Surrogate-model predictions for known or invented materials:

We ran ML-DFT-r2SCAN on ScNbCoB [P-3m1, trigonal] and found that its states at the Fermi level is 0.521 per eV per atom. We ran ML-DFT-r2SCAN on Ca$_{6}$NiIn$_{2}$ [P2$_{1}$/c, monoclinic] and found that its states at the Fermi level is 0.478 per eV per atom.